Compound, Space group, Case, Method, Result
CdMg₃Te₄, "P4̄3m, #215", -, ML-r2SCAN, "average LTC at 300 K excluding isotope scattering, from r2SCAN Boltzmann transport calculations 7.1 W/m·K"
anti-bixbyite trimagnesium dinitride, -, -, ML-r2SCAN, "average LTC at 300 K excluding isotope scattering, from r2SCAN Boltzmann transport calculations 15.7 W/m·K"
Ba₉Cd₂HgMn₆Te₁₈, "P1̄, #2", for T = 300 K, ML-r²SCAN+rVV10, lattice contribution to thermal conductivity in the isotopically pure limit 0.56 W/m·K
Pa₂S₆Sr, "P3̄1m, #162", for T = 300 K, ML-r²SCAN+rVV10, lattice contribution to thermal conductivity in the isotopically pure limit 2.99 W/m·K